Cu5RhPt2 (space group P-4m2) by ML-r2SCAN => mean interband ε2 from 800 to 2500 nm 53
BaZrZn (space group P-62m) by ML-r2SCAN => mean interband ε2 from 800 to 2500 nm 39
Sc4AgGa3 (space group P4/mmm, no. 123) by ML-r2SCAN => mean interband ε2 from 800 to 2500 nm 30
Ta2Fe3Zn (space group P6_3/mmc, no. 194) by ML-r2SCAN => mean interband ε2 from 800 to 2500 nm 53
Ba2RhSi (space group Amm2, no. 38) by ML-r2SCAN => mean interband ε2 from 800 to 2500 nm 19
Be5Ca7Sn11 (space group Cmcm, no. 63) by ML-r2SCAN => mean interband ε2 from 800 to 2500 nm 16
ZrTa2C3 (space group Fddd) by ML-r2SCAN => mean interband ε2 from 800 to 2500 nm 18
BaZrIr2 (space group P4mm, no. 99) by ML-r2SCAN => mean interband ε2 from 800 to 2500 nm 32